Formula	Functional	Remark	p-type SBH [eV]
In(110)/HfSe3(10-1) Schottky contact, coincidence cell 3	ML-r2SCAN+rVV10 with HSE06 band edges	this method failed a lab check	0.26
AcH2(110)/SrO2(001) Schottky contact	ML-r2SCAN+rVV10 with HSE06 band edges	this method failed a lab check	3.04
I4/m Ti4O5(101) on Pnma BaSi2O5(100)	ML-r2SCAN+rVV10 with HSE06 band edges	this method failed a lab check	5.84
V3Si(110)/BaBiO3(10-1) Schottky contact	ML-r2SCAN+rVV10 with HSE06 band edges	this method failed a lab check	0.96
P63/mmc Cr2AlC(0001) on P-421m BaTe3(100)	ML-r2SCAN+rVV10 with HSE06 band edges	this method failed a lab check	0.47
PtGe2(010)/Cu2O(111) Schottky contact	ML-r2SCAN+rVV10 with HSE06 band edges	this method failed a lab check	1.09
Fm-3m Al(110) on Ima2 Sr2In2O5(100)	ML-r2SCAN+rVV10 with HSE06 band edges	this method failed a lab check	2.13
CuS2(110)/Sc4C3(110) Schottky contact	ML-r2SCAN+rVV10 with HSE06 band edges	this method failed a lab check	-0.01
NbAs2(001)/Cu2HgGeS4(001) Schottky contact	ML-r2SCAN+rVV10 with HSE06 band edges	this method failed a lab check	0.73
Dy(0001)/NaLuS2(0001) Schottky contact	ML-r2SCAN+rVV10 with HSE06 band edges	this method failed a lab check; 4f levels left out	2.67
Zr5Al3C(10-10)/BAs(110) Schottky contact	ML-r2SCAN+rVV10 with HSE06 band edges	this method failed a lab check	0.59
Nb(110)/Bi2TeO5(100) Schottky contact	ML-r2SCAN+rVV10 with HSE06 band edges	this method failed a lab check	1.96
bcc W(100)/Ge2As2Te5(0001) Schottky contact	ML-r2SCAN+rVV10 with HSE06 band edges	this method failed a lab check	0.33
Y2C(0001)/KSmS2(10-14) Schottky contact, coincidence cell 2	ML-r2SCAN+rVV10 with HSE06 band edges	this method failed a lab check; 4f levels left out	2.95
Fe3Si(100)/rhombohedral InSe(0001) Schottky contact	ML-r2SCAN+rVV10 with HSE06 band edges	this method failed a lab check	0.46
Ru4Si3(001)/NaLuS2(10-14) Schottky contact	ML-r2SCAN+rVV10 with HSE06 band edges	this method failed a lab check	2.16